Estimates, from a fitted model

For each compound: ML-estimated refractive index; ML-estimated polycrystalline bulk modulus [gigapascals]; ML-estimated volume per atom [Å³]
Zn2Hg2Na0.2H1.8S2O11: 1.76 65 11.85
Ca3BSb3 (#62): 3.42 39 28.1
Rb2BaCl4(H2O)2: 1.58 19 20.3
BaTe2F14: 1.38 16 15.70
Zr0.73Y0.27O1.893: 2.12 160 12.17
Ca4SeF6: 1.65 72 15.49
PtPb3I3Cl7: 2.31 18 30.7
Fe0.99Y0.01AsO4: 1.97 77 12.47
CuInGeO4(OH): 1.91 110 11.08
MnFO3: 2.14 18 12.82
FeP3N3Cl9 (#31): 1.77 13 24.2
Ba2CBr2O3: 1.74 35 22.0
Ba0.05Co0.95O: 2.29 150 10.40
Ca0.3726Na0.0324Sr0.336Ba0.259F2: 1.45 65 15.71
K3CrPO7: 1.69 34 15.48
Rb2MnP4O12: 1.55 42 14.71
Ag4PbO4: 2.74 79 15.42
MgPr2Se4: 2.70 59 26.5
FeH4(BrO)2: 1.75 23 13.76
BaMg2As2: 2.95 45 26.9
Zr3SnO8: 2.16 190 11.54
Sn0.94Sr0.06F2: 1.78 17 17.87
Sr5ZrAgN5: 2.48 78 18.91
CaSn(LaO3)2: 2.01 130 14.29
As3GaO9: 1.71 48 13.37
Fe1.05Mn0.01Ge0.72Si0.24H6O6: 1.68 67 8.27
MgCa2Ge2S7: 2.18 46 22.9
Nb6AlAg3O18: 2.39 160 12.08
DyCuS2ClO6: 1.75 45 15.15
Lu3InGa4SO15: 1.85 140 12.03
Ba2Y6Cd3H20Cl8: 2.01 34 15.46
FeIrO3: 3.29 230 10.40